However they are worded, all statements below give machine-learned estimates of the named method's results, not calculations or measurements. Some random noise has been added.

Here the interfacial work of separation for a film of Pt3Sn(111) on CaF2(111) (fluorite structure) with Zr at 4.5 atoms per nm² at the interface (remark: this method failed a lab check: a work of adhesion's change between two substrates) is given by ML-estimated r2SCAN+rVV10 as 1.0 J/m².
For a system consisting of an overlayer of Bi(0001) on NiSi(111) (MnP structure) with 1.2e15 Cl atoms per square centimetre at the buried interface (remark: not checked against measurements), the ML-estimated r2SCAN relaxed work of separation (impurity left on the energetically preferred surface) is about 0.84 J/m2.
Here the impurity-modified work of separation for an overlayer of Rh(111) on O-ended delafossite-type PdCoO2(0001) with Cl at 0.43 monolayer coverage at the buried interface (remark: not checked against measurements) is given by ML-estimated r2SCAN as 0.2 J/m2.
The ML-estimated r2SCAN+rVV10 number for the relaxed separation work of TiN(001) on WSi2(001) (molybdenum disilicide structure) with 2.4 N atoms per square nanometre between them (remark: this method has passed no lab check, and failed one on pairs that react) is 2.2 J/m2.
ML-estimated r2SCAN | the Au(001)/ZnF2(110) (rutile structure) junction incorporating Zr at 10.7 atoms per nm² (remark: not checked against measurements) | relaxed interfacial work of separation | about 2.03 J/m2
In ML-estimated r2SCAN+rVV10, the relaxed adhesion energy (work per area to split the interface, minimized over which surface keeps the impurity) associated with the Pt(001)/WO3(010) (monoclinic tungsten trioxide structure) boundary decorated with 1/2 ML of Cl (remark: this method failed a lab check: a work of adhesion's change between two substrates) is 0.5 J/m2.
Going by ML-estimated r2SCAN, the relaxed separation work for TiO2(110) (rutile structure) covered first with 3.9 atoms/nm² of Si and then with Zn(0001) (remark: not checked against measurements) should be 0.64 J/m2.
What does ML-estimated r2SCAN+rVV10 give for the relaxed separation work of La(111) in contact with Hf-ended aluminium diboride-type HfB2(0001) across an interface containing 3.9 P atoms per square nanometre (remark: this method has passed no lab check, and failed one on pairs that react)? 3.2 J/m².
The ML-estimated r2SCAN+rVV10 data give the impurity-modified work of separation for the Cu3Au(111)/rhombohedral trifluoride-type AlF3(10-10) junction incorporating 5.0 F atoms per square nanometre (remark: this method failed a lab check: a work of adhesion's change between two substrates) as about 0.4 J/m2.
ML-estimated r2SCAN+rVV10 predicts the relaxed adhesion energy (work per area to split the interface, minimized over which surface keeps the impurity) for the Cr(110)/VSi-ended V3Si(001) (A15 structure) stack with 3.8e14 atoms/cm² of Mn between the layers (remark: this method has passed no lab check, and failed one on pairs that react) to be 4.8 J/m2.
